Neural-network predictions for possibly hypothetical materials (not first-principles results).

crystal	symmetry	method	result
C₆H₆CdN₈O₄	#15	ML-r2SCAN+rVV10	effective hole mass 11 m0
Tl2Te3O7	P63	ML-r2SCAN	effective hole mass 3 m0
Si17H17BrClNO3	P-1	ML-r2SCAN+rVV10	effective hole mass 5 m0
C₁₄H₁₆O	#2	ML-r2SCAN	effective hole mass 9 m0
ScTaCo₂Sb₂	#31	ML-r2SCAN	effective hole mass 1.2 m0
AgMnAs₂O₇	#5	ML-r2SCAN+U	effective hole mass 3.0 m0
YZn2In4Sn2As9	P-1	ML-r2SCAN+rVV10	effective hole mass 0.4 m0
C₃H₁₁MnNO₈P₂	#2	ML-r2SCAN+U	effective hole mass 22 m0
C₉H₇FO₂P	#2	ML-r2SCAN+rVV10	effective hole mass 8 m0
NaNdO₂	#141	ML-r2SCAN, without spin-orbit coupling, averaged at 300 K, over all directions	avg. mh* 1.4 m0
La3TaO7	P-1	ML-r2SCAN	effective hole mass 4 m0
ScIn₂P₃O₁₂	#174	ML-r2SCAN	effective hole mass 6 m0
K₄Hg₃WF₁₇	#4	ML-r2SCAN+U	effective hole mass 14 m0
Sr₂Hf₂MnFeO₃F₁₁	#14	ML-r2SCAN+U	effective hole mass 25 m0
KCa₂ThAgO₉	#15	ML-r2SCAN	effective hole mass 5 m0
Cs₂MgTe₂	#115	ML-r2SCAN+rVV10	effective hole mass 1.4 m0